Cs5AuO2Br2 in Pbam by ML-r2SCAN+rVV10 → κ_min 0.292 W m-1 K-1
Th3AlVPRuRh3 in P4/nmm by ML-r2SCAN (remark: probably metallic, and in good metals electrons carry most of the heat) → κ_min 0.705 W m-1 K-1
tetragonal Pu2Sc3Al2Co3 in P4_2/mmc, tetragonal by ML-r2SCAN (remark: probably metallic, and in good metals electrons carry most of the heat) → κ_min 0.729 W m-1 K-1
orthorhombic Ca4Pd3Ga in Pmm2, orthorhombic by ML-r2SCAN (remark: probably metallic, and in good metals electrons carry most of the heat) → κ_min 0.540 W m-1 K-1
monoclinic V7Pd in C2/m, monoclinic by ML-r2SCAN (remark: probably metallic, and in good metals electrons carry most of the heat) → κ_min 1.18 W m-1 K-1
monoclinic Co2Ge3 in C2/c, monoclinic by ML-r2SCAN (remark: probably metallic, and in good metals electrons carry most of the heat) → κ_min 1.06 W m-1 K-1
Ac4AgO7 in C2/m by ML-r2SCAN → κ_min 0.763 W m-1 K-1
rhombohedral SiSeO in R3m, rhombohedral by ML-r2SCAN+rVV10 → κ_min 0.650 W m-1 K-1